Surrogate-model predictions

compound & theory & remark & work of separation W_sep [J/m²] \\
\hline
Ni(110) on Hf2Ge(211) & ML-predicted r2SCAN+rVV10 & - & 3.87 \\
Pnma SrRuO3(100) on R-3m Ba3V2O8(01-12) & ML-predicted r2SCAN+rVV10 & this method failed a lab check: work of separation & 1.27 \\
GeS(100) on LiI(111) & ML-predicted r2SCAN+rVV10 & - & 0.36 \\
Cu2ZnSnS4(100) on Cu2WS4(001) & ML-predicted r2SCAN+rVV10 & - & 0.21 \\